A fitted model's guesses for known or invented materials.

tetragonal ZnZr2Co2 in #113 by ML-r²SCAN -> solar absorptance at zero transmittance 40.9 %
monoclinic Ba2Mg2Au in #12 by ML-r²SCAN -> solar absorptance at zero transmittance 37.4 %